Surrogate-model predictions

{"formula": "zinc-blende aluminum arsenide", "sg": "F-43m, cubic", "case": "vacancy-assisted diffusion of substitutional silicon on arsenic sites, q=0", "xc": "surrogate DFT-r2SCAN", "migration barrier [eV]": 2.55}
{"formula": "monoclinic hafnium oxide", "sg": "P2_1/c, monoclinic", "case": "substitutional niobium on the hafnium site complexed with substitutional silicon on the oxygen site", "xc": "ML-predicted DFT-HSE06", "remark": "shallow levels aren't counted", "(+/3+) level relative to the valence band maximum [eV]": 2.61}
{"formula": "alpha-gallium nitride", "case": "substitutional fluorine on the nitrogen site complexed with an oxygen interstitial", "xc": "ML-DFT-HSE06", "pair binding energy (positive means attraction) for neutral pair from neutral constituents [eV]": 4.46}
{"formula": "ZB gallium arsenide", "case": "substitutional germanium on the gallium site complexed with substitutional selenium on the arsenic site", "xc": "ML-predicted DFT-HSE06", "pair binding energy (positive means attraction) for Ge_Ga (q = +1) + Se_As (q = +1) ⇌ (Ge_Ga-Se_As) (q = +2) [eV]": -0.54}
{"formula": "monoclinic zirconia", "case": "substitutional aluminum on the zirconium site complexed with substitutional tungsten on the zirconium site", "xc": "estimated DFT-HSE06", "remark": "shallow levels aren't counted", "(2−/−) level relative to the valence band maximum [eV]": 4.97}
{"formula": "corundum (alumina)", "case": "substitutional hafnium on the aluminum site complexed with substitutional yttrium on the aluminum site", "xc": "estimated DFT-HSE06", "remark": "shallow levels aren't counted", "(2−/−) level's depth below the conduction band minimum [eV]": 0.16}
{"formula": "β-gallium oxide", "case": "substitutional bromine on the oxygen site complexed with a chromium interstitial", "xc": "ML-estimated DFT-HSE06", "pair binding energy (positive means attraction) for Br_O (q = +1) + Cr_i (q = 0) ⇌ (Br_O-Cr_i) (q = +1) [eV]": 0.1}
{"formula": "2H-molybdenum disulfide", "case": "substitutional yttrium on the molybdenum site complexed with a hydrogen interstitial", "xc": "ML-predicted DFT-HSE06", "pair binding energy (positive means attraction) for neutral pair from neutral constituents [eV]": 1.8}
{"formula": "ZnTe", "sg": "F-43m", "case": "Si on Zn's site next to Y on Zn's site", "xc": "surrogate DFT-HSE06", "pair binding energy (positive means attraction) for Si_Zn (q = +2) + Y_Zn (q = +1) ⇌ (Si_Zn-Y_Zn) (q = +3) [eV]": -0.39}
{"formula": "4H-silicon carbide", "sg": "P6_3mc, hexagonal", "case": "substitutional iron on the carbon site complexed with substitutional magnesium on the silicon site", "xc": "ML-DFT-HSE06", "remark": "shallow levels aren't counted", "(0/2+) level relative to the valence band maximum [eV]": 0.55}
{"formula": "ordered Hf0.5Zr0.5O2", "sg": "Pc, monoclinic", "case": "substitutional lithium on the zirconium site complexed with substitutional magnesium on the hafnium site, alloy in an ordered configuration", "xc": "ML-estimated DFT-HSE06", "remark": "shallow levels aren't counted", "(5−/3−) level relative to the valence band maximum [eV]": 2.16}
{"formula": "sinoite (disilicon dinitride oxide)", "case": "chromium interstitial complexed with an oxygen self-interstitial", "xc": "ML-estimated DFT-HSE06", "remark": "shallow levels aren't counted", "(2−/−) level relative to the valence band maximum [eV]": 5.56}
{"formula": "bixbyite yttrium oxide", "case": "substitutional phosphorus on the yttrium site complexed with a cobalt interstitial", "xc": "ML-estimated DFT-HSE06", "remark": "shallow levels aren't counted", "(4+/5+) level relative to the valence band maximum [eV]": 0.67}
{"formula": "ZnS", "sg": "F-43m", "case": "F migration by the vacancy mechanism, zinc-blende, on S's site, paired with a vacancy of S, charge +3", "xc": "ML-predicted DFT-HSE06", "migration barrier [eV]": 1.71}
{"formula": "InGaZnO4", "sg": "P2/m", "case": "Fe on Ga's site next to interstitial H, an ordered alloy", "xc": "ML-DFT-HSE06", "pair binding energy (positive means attraction) for p-type limit, E_F = E_v [eV]": -0.25}
{"formula": "β-silicon nitride", "case": "silicon-on-nitrogen antisite complexed with a lithium interstitial", "xc": "ML-estimated DFT-HSE06", "pair binding energy (positive means attraction) for Si_N (q = -1) + Li_i (q = -1) ⇌ (Si_N-Li_i) (q = -2) [eV]": 0.56}